Output of a DFT surrogate.

When Ge17Sb14Se41Te28 glass is calculated with ML-r²SCAN (remark: a learned potential made the glass), the static dielectric constant ε_0 is 18.2.
We ran ML-r²SCAN on 76Ta2O5–24B2O3 glass (mol%) (remark: a learned potential made the glass) and found that its static dielectric constant ε_0 is 15.1.
When amorphous Hf45Mg42Si13 oxide is calculated with ML-r²SCAN (remark: a learned potential made the glass), the static dielectric constant ε_0 is 13.7.
When amorphous Al28B28Si26Ca18 oxide is calculated with ML-r²SCAN (remark: a learned potential made the glass), the static dielectric constant ε_0 is 6.37.
When 48.8Al2O3–45ZrO2–6.2Bi2O3 glass (mol%) is calculated with ML-r²SCAN (remark: a learned potential made the glass), the static dielectric constant ε_0 is 14.2.
When amorphous Zr67Na19Ta14 oxide is calculated with ML-r²SCAN (remark: a learned potential made the glass), the static dielectric constant ε_0 is 20.5.
We ran ML-r²SCAN on 95.3SiO2–4.7Nb2O5 glass (mol%) (remark: a learned potential made the glass) and found that its static dielectric constant ε_0 is 4.26.
We ran ML-r²SCAN on amorphous Zr62Si38 oxynitride with 25% N (remark: a learned potential made the glass) and found that its static dielectric constant ε_0 is 17.0.
When 42.9SiO2–32.8HfO2–13Al2O3–11.3MgO glass (mol%) is calculated with ML-r²SCAN (remark: a learned potential made the glass), the static dielectric constant ε_0 is 8.9.
We ran ML-r²SCAN on Si0.56Al0.44O1.65N0.087 glass (remark: a learned potential made the glass) and found that its static dielectric constant ε_0 is 5.64.
When 71.2TiO2–21.9B2O3–3.1Bi2O3–3.8HfO2 glass (mol%) is calculated with ML-r²SCAN (remark: a learned potential made the glass), the static dielectric constant ε_0 is 17.6.
We ran ML-r²SCAN on amorphous Ni50Sr26Ta18Si6 oxide (remark: a learned potential made the glass) and found that its static dielectric constant ε_0 is 13.1.
We ran ML-r²SCAN on Hf0.51Y0.23Zr0.15Si0.11O0.809N0.717 glass (remark: a learned potential made the glass) and found that its static dielectric constant ε_0 is 22.3.
We ran ML-r²SCAN on Zn24Se34Te42 glass (remark: a learned potential made the glass) and found that its static dielectric constant ε_0 is 21.0.
When Ge44Se45Te11 glass is calculated with ML-r²SCAN (remark: a learned potential made the glass), the static dielectric constant ε_0 is 18.6.
When amorphous C49Te44P7 oxide is calculated with ML-r²SCAN (remark: a learned potential made the glass), the static dielectric constant ε_0 is 14.2.